Estimates, from a fitted model

For each compound: ML-estimated static dielectric constant; ML-estimated band gap energy [electronvolts]; ML-estimated volume per atom [Å³]; ML-estimated coefficient of thermal conductivity [W/mK]; ML-estimated heat of formation [eV/atom]
GeNO6Sm = 11, 4.49, 11.94, 3.11, -1.81
HSTb = 17, 2.35, 15.53, 4.11, -1.71
Na3O16Si4TcYb2 = 9, 2.84, 12.89, 3.11, -2.90
Ba2NiO7Si2 = 9, 4.76, 14.64, 2.75, -3.01
Ba2CoO7Sn2 = 13, 2.39, 15.37, 2.51, -2.32
Nd3O9Ru2 = 24, 0.51, 12.66, 2.53, -2.59
C6INNa6O3S = 6.4, 3.57, 17.33, 1.49, -0.85
Ag4Bi3Li5O9 = 17, 2.49, 14.27, 1.17, -1.24